Estimates, from a fitted model

# ML-estimated C_12 [GPa]; ML-estimated thermal conductivity [W m⁻¹ K⁻¹]
MgGa10O16: 147 7.6
Nb2S: 108 7.4
Ti2Dy2S7: 53 0.94
GeW2CO10: 43.1 2.51
VCe4YbO10: 85 2.02
Pt7Cu6Be5: 161 65
Ag0.97Au0.03: 92 361
KCd3PdF9: 55 1.46
Ti0.95Co0.05Sn: 71 4.17
Mn0.75Ti0.25O2.16H0.32: 91 3.20
Sb2SO2: 8.8 1.86
Ti2GdB2Si (I4/mmm): 77 18.0
Zn2Pt3O5: 134 13.3
La0.85Ca0.15 (P6_3/mmc): 18.9 9.1
MnO0.9S0.1: 105 3.99
Mn3Al2(GeS4)3: 30.2 1.83
Ni2O: 140 23.9
NaPB3Sb3Sn: 41.0 6.3
La0.175Sm0.525Y0.25Eu0.05AlO3: 128 3.95
ordered Cs0.5Rb0.5Cl: 7.9 0.92
Ru2Tb2Se7: 56 1.63
Ho6Zr2O13: 103 2.06
Y7Mo3: 44.1 3.45
Sr0.8Ba0.2Be3O4: 86 4.16
V2MgBa3O9: 66 2.42
Al0.61Si0.39: 57 32.8
WVMo: 180 97
InKI4: 6.8 0.441
Er3.95Fe0.67Ga12Gd0.05: 47.0 18.9
Cs0.04Li0.96Cl (Fm-3m): 20.9 2.45
Sn7Ti3: 44.9 17.1
Zn2MnO4: 120 3.31